Crystal	Theory	Valence offset (film less substrate) [eV]
orthorhombic AlInN2(110) [wurtzite (10-10)]/trirutile Bi2MgO6(110) interface, fit 2	ML-r2SCAN+rVV10 with HSE06 band edges	0.90